These notes report only estimates from a machine-learned model of what the named methods would give, not calculations or measurements. Some random noise has been added.

Here the interfacial segregation energy (energy at the preferred interface site, taking the semiconductor interior as zero) for Te on a host lattice site where Zr2Cu (relaxed from COD 1524981) meets Si(001) (remark: an idealized interface) is given by estimated r2SCAN as -2.83 eV.
In the case of the Li_i defect sitting between the C49-TiSi2 film and the SiGe(001) surface (remark: an idealized interface), the energy of segregation (dopant at the optimal interface site minus dopant in the semiconductor) from estimated r2SCAN is -1.05 eV.
With estimated r2SCAN, the bulk-to-interface transfer energy (dopant energy at the best interface site minus that in the semiconductor) for the S-on-Si substitution at the boundary between Si(110) and a film of IrGa (remark: an idealized interface) is -2.21 eV.
For the bulk-to-interface segregation energy of PtGe2 on Ge(111) with one Cr atom in an interstitial position at the interface (remark: an idealized interface), estimated r2SCAN yields about -2.51 eV.
Estimated r2SCAN | an interstitial Ta atom at the LaZn/SiGe(110) interface (remark: an idealized interface) | dopant segregation energy | -2.8 eV
What does estimated r2SCAN give for the segregation energy (negative when the best interface site is more stable than a site inside the semiconductor) of one N atom in place of a host Si atom located at the Si(001)/RhSi boundary (remark: an idealized interface)? about -1.60 eV.
[estimated r2SCAN] The segregation energy for Mo8P5 (relaxed from COD 1527600) on Si(111) with Zn at an interstitial site at the interface (remark: an idealized interface) is about -1.9 eV.
This section concerns one N atom in an interstitial position at the interface of SiGe(001) with an overlayer of LaSe (relaxed from COD 1539378) (remark: an idealized interface), whose segregation energy per dopant atom in estimated r2SCAN is about -2.7 eV.
